Task: estimate the ML-r²SCAN+rVV10 result for Ga4Se2S in Pnnm (temperature: 300).
Answer: mean lattice thermal conductivity with one isotope of each element at 300 K by the Boltzmann equation in r2SCAN 1.63 W/(m K)

Q: What does ML-r2SCAN give for Sr2Y2Cu2SnS12 in C2 (300 K)?
A: The isotopically pure lattice thermal conductivity is 0.96 W/(m K).

Task: estimate the ML-r2SCAN result for ordered Sc0.125Al0.875N in P21/m (300 K).
Answer: isotopically pure lattice thermal conductivity 83 W/(m K)

Task: estimate the ML-r²SCAN+rVV10 result for CuBe2VTe4 in I-4 (temperature: 300).
Answer: mean lattice thermal conductivity with one isotope of each element at 300 K by the Boltzmann equation in r2SCAN 13.8 W/(m K)

Task: estimate the ML-r²SCAN+rVV10 result for Ni4O7 in P-1.
Answer: mean lattice thermal conductivity with one isotope of each element at 300 K by the Boltzmann equation in r2SCAN 29.8 W/(m K)

Q: What does ML-r2SCAN give for Sr2Sn3O8 in C2/m (300 K)?
A: The isotopically pure lattice thermal conductivity is 9.2 W/(m K).

Task: estimate the ML-r2SCAN result for CaGe2S5 in Cmce (300 K).
Answer: isotopically pure lattice thermal conductivity 0.99 W/(m K)

Task: estimate the ML-r2SCAN result for Ca2GeS4 in Ama2 (300 K).
Answer: isotopically pure lattice thermal conductivity 0.91 W/(m K)